Estimates, from a fitted model

For each compound: ML-estimated refractive index; ML-estimated heat conductivity [W/(m K)]; ML-estimated isotropic shear modulus [GPa]; ML-estimated band gap [electron volts]; ML-estimated volume modulus [GPa]
CdH4PCl3 = 1.76 1.05 7.1 4.70 13.6
PAg$_4$NO$_2$ = 2.40 1.00 18.7 1.83 73
Gd$_4$Cu$_3$O$_9$ = 2.42 4.41 63 1.52 129
Ni$_7$Pd$_3$O$_{12}$F$_2$ = 2.41 6.6 70 2.05 170
FeTi2O2(NO4)2 = 2.01 2.52 30.9 2.47 59
Na$_4$ReO$_4$N = 1.78 1.97 24.7 3.12 41.9
Rb2CsPdF5 = 1.51 0.91 12.0 3.33 28.7
H$_4$HgPN$_2$Br$_5$ = 1.94 0.69 6.2 2.94 12.7
Li$_6$CdI$_8$ = 1.94 0.53 9.1 4.56 16.9
MgBr$_2$(H$_2$O)$_6$ = 1.55 1.59 10.7 5.90 22.3
Ba$_3$Al$_2$(OAg)$_{12}$ = 2.28 0.77 23.3 2.05 79
B$_3$H$_2$S = 1.92 8.2 10.1 4.60 14.3
Pb$_{0.552}$Cd$_{0.273}$Ca$_{0.0875}$Sr$_{0.0875}$F$_2$ = 1.69 0.70 24.3 5.54 63
Eu2Si2O7 = 1.84 4.99 54 3.45 129
NaAuC$_2$N$_2$ = 1.75 2.02 10.1 3.36 18.1
C0.92Sn0.08 = 2.51 155 216 3.49 247
K2TiCrF6 = 1.65 1.94 27.7 1.62 56
NaClO$_7$H$_6$ = 1.44 1.17 10.4 7.60 23.2
AgCa$_3$Nb$_2$O$_{11}$P = 1.97 1.31 43.2 3.42 111
Ir$_{0.469}$Rh$_{0.201}$S$_2$ = 3.79 9.3 82 1.40 123
Ag$_2$INO$_6$ = 1.92 0.53 10.0 3.21 32.6
Cs2BiAsWO8 = 1.89 0.84 20.1 3.24 39.5
CeBr4O12 = 1.86 1.65 14.5 3.53 26.8
F2 = 1.41 2.33 3.52 6.13 4.01